Task: estimate the ML-DFT-r2SCAN result for Sr2Mg6Si3Ge (space group Immm).
Answer: interband imaginary permittivity ε″ at 1 eV 2.34

Task: estimate the ML-DFT-r2SCAN result for Al₃Ti₂Ta₅Sc₂Hf₃C₅ (space group P-6m2).
Answer: reflectance at the dip minimum 42.8 %

Task: estimate the ML-r²SCAN+rVV10 result for HfTeO₅ (space group P-1).
Answer: E_coh 5.61 eV per atom

Q: What does ML-HSEsol give for Ge₁₅BiTe₁₆ (space group Im-3m)?
A: The ρ is 6.72 g/cm³.